{"compound": "BiGaO3/K0.5Ag0.5Ta0.75Nb0.25O3 on KTa0.5Nb0.5O3(001)", "method": "an ML model of a dielectric-dependent hybrid+SOC", "remark": "this method failed a lab check", "hole barrier from the first layer into the second [eV]": 0.57}
{"compound": "β-AlGaO3/β-In0.25Al0.75GaO3 interface, (−201) orientation, at the in-plane lattice constant of β-Al0.25Ga1.75O3", "method": "an ML model of a dielectric-dependent hybrid+SOC", "remark": "this method failed a lab check", "hole barrier from the first layer into the second [eV]": -0.26}
{"compound": "β-Al0.25In0.5Ga1.25O3/β-In0.5Al1.5O3 interface, (010) orientation, at the in-plane lattice constant of β-Ga2O3", "method": "an ML model of a dielectric-dependent hybrid+SOC", "remark": "this method failed a lab check", "hole barrier from the first layer into the second [eV]": 0.37}
{"compound": "BaSn0.25Ti0.75O3/SrHfO3 on SrTiO3(001)", "method": "an ML model of a dielectric-dependent hybrid+SOC", "remark": "this method failed a lab check", "hole barrier from the first layer into the second [eV]": 0.47}
{"compound": "β-Ga1.25Al0.75O3/β-Al0.75In0.5Ga0.75O3 interface, (−201) orientation, at the in-plane lattice constant of β-Al0.25In0.25Ga1.5O3", "method": "an ML model of a dielectric-dependent hybrid+SOC", "remark": "this method failed a lab check", "hole barrier from the first layer into the second [eV]": -0.32}
{"compound": "KNb0.75Ta0.25O3/K0.5Ag0.5Ta0.25Nb0.75O3 interface, (001) orientation, at the in-plane lattice constant of KNb0.5Sb0.5O3", "method": "an ML model of a dielectric-dependent hybrid+SOC", "remark": "this method failed a lab check", "hole barrier from the first layer into the second [eV]": -0.25}
{"compound": "BaZrO3/PbTi0.25Ge0.75O3 on Sr0.5Pb0.5HfO3(001)", "method": "an ML model of a dielectric-dependent hybrid+SOC", "remark": "this method failed a lab check", "hole barrier from the first layer into the second [eV]": -1.19}
{"compound": "SrSnO3/K0.5Ag0.5Ta0.25Sb0.75O3 on SrTiO3(001)", "method": "an ML model of a dielectric-dependent hybrid+SOC", "remark": "this method failed a lab check", "hole barrier from the first layer into the second [eV]": -0.77}
{"compound": "Y0.5La0.5InO3/BiInO3 interface, (001) orientation, at the in-plane lattice constant of PbHf0.75Ti0.25O3", "method": "an ML model of a dielectric-dependent hybrid+SOC", "remark": "this method failed a lab check", "hole barrier from the first layer into the second [eV]": -0.69}
{"compound": "CaTi0.75Sn0.25O3/GaAlO3 interface, (001) orientation, at the in-plane lattice constant of PbGeO3", "method": "an ML model of a dielectric-dependent hybrid+SOC", "remark": "this method failed a lab check", "hole barrier from the first layer into the second [eV]": 0.17}
{"compound": "PbTiO3/KNbO3 on PbSn0.5Ti0.5O3(001)", "method": "an ML model of a dielectric-dependent hybrid+SOC", "remark": "this method failed a lab check", "hole barrier from the first layer into the second [eV]": 0.90}
{"compound": "β-Ga1.25Al0.75O3/β-Al0.5In0.25Ga1.25O3 interface, (010) orientation, at the in-plane lattice constant of β-AlGaO3", "method": "an ML model of a dielectric-dependent hybrid+SOC", "remark": "this method failed a lab check", "hole barrier from the first layer into the second [eV]": -0.13}